## Ca2W (P-3m1), (11-21) surface
ML-DFT-r2SCAN results
work function: 2.87 eV

## (001) Ga2SbTe3 surface (Immm, no. 71)
ML-RPBE results
work function: 4.39 eV

## a-Ge19.2Pb15.3La4.7O60.8
ML-DFT-r2SCAN results
remark: a learned potential made the glass
static dielectric constant: 15.0

## LaK3Sb2O6 (I4/mmm, no. 139)
ML-DFT-r2SCAN results
electron effective mass: 0.66 electron masses

## ZnTe0.9375S0.0625/Mg0.875Cd0.125Se, strained to Zn0.625Cd0.375Se (001)
ML-HSE06 + spin-orbit coupling results
remark: this method failed a lab check
hole barrier from the first layer into the second: 1.75 eV

## InZn2NaTe4 (I-42m, no. 121)
ML-DFT-r2SCAN results
mean lattice thermal conductivity with one isotope of each element at 300 K by the Boltzmann equation in r2SCAN: 2.13 W/(m K)

## Ru3Pt on a-HfO2
ML-DFT-r2SCAN results
remark: a learned potential made the glass
unrelaxed work of separation: 1.91 J/m²

## a-ZrH (atomic ratio Zr:H = 69:31, ρ = 3.081 g/cm³)
ML-r2SCAN+rVV10 results
remark: a learned potential made the glass
formation energy: -0.02 eV/atom

## HgTeW2SeS2 (P63/mmc, no. 194)
ML-r2SCAN+rVV10 results
mean lattice thermal conductivity with one isotope of each element at 300 K by the Boltzmann equation in r2SCAN: 13.3 W/(m K)

## GaAs0.375Sb0.625/Al0.6875Ga0.3125As0.25Sb0.75 on GaAs(001)
ML-HSE06 + spin-orbit coupling results
remark: this method failed a lab check
hole barrier from the first layer into the second: 0.18 eV

## bcc Cr(100) contact on tetragonal BiOCl(001)
ML-r2SCAN+rVV10 with HSE06 band edges results
remark: this method failed a lab check
electron barrier: -0.35 eV

## GaAs0.625P0.375/Al0.9375Ga0.0625As on AlSb(001)
ML-HSE06 + spin-orbit coupling results
remark: this method failed a lab check
hole barrier from the first layer into the second: 0.44 eV